Estimated by a model fitted to DFT

hexagonal La(0001)/TaO2(101)
functional: surrogate r2SCAN+rVV10
work of separation: 2.13 J/m²

Yb(100)/CoSn2(110)
functional: surrogate r2SCAN+rVV10
work of separation: 2.11 J/m²

Nb4AlC3(0001)/YGe(001)
functional: surrogate r2SCAN+rVV10
work of separation: 2.78 J/m²

R-3c AlF3(01-12) on Pm-3m Ca3PN(110)
functional: surrogate r2SCAN+rVV10
work of separation: 0.66 J/m²

Fm-3m TiC(100) on Fd-3m ZnAl2S4(100)
functional: surrogate r2SCAN+rVV10
remark: this method failed a lab check: work of separation
work of separation: 0.79 J/m²

P42/mnm IrO2(110) on Fm-3m InTe(111)
functional: surrogate r2SCAN+rVV10
work of separation: 2.09 J/m²

P63/mmc Ti2InN(0001) on I4/mmm Mn2Au(110)
functional: surrogate r2SCAN+rVV10
work of separation: 3.69 J/m²

PdTe2(0001)/HoAs(100)
functional: surrogate r2SCAN+rVV10
work of separation: 0.76 J/m²

Mo2N(100)/ZrW2(110)
functional: surrogate r2SCAN+rVV10
work of separation: 4.3 J/m²

CoPt(001)/Zr3Te(100)
functional: surrogate r2SCAN+rVV10
work of separation: 3.86 J/m²

YCuO2(11-20)/MgCl2(0001)
functional: surrogate r2SCAN+rVV10
work of separation: 0.32 J/m²

P63/mmc Ti2AlC(0001) on P42/mnm Ti2N(110)
functional: surrogate r2SCAN+rVV10
work of separation: 3.43 J/m²

R-3m Sb(0001) on P4/nmm Ba2OTe(001)
functional: surrogate r2SCAN+rVV10
remark: this method failed a lab check: work of separation
work of separation: 0.33 J/m²

Al(001) on SnO2(100) (rutile structure)
functional: surrogate r2SCAN+rVV10
remark: this method failed a lab check: a work of adhesion's change between two substrates
work of separation: 2.73 J/m²

PrMg(100)/cubic LaAlO3(100)
functional: surrogate r2SCAN+rVV10
remark: this method failed a lab check: work of separation
work of separation: 2.66 J/m²

ScGe2(010)/PrMg(110)
functional: surrogate r2SCAN+rVV10
work of separation: 2.4 J/m²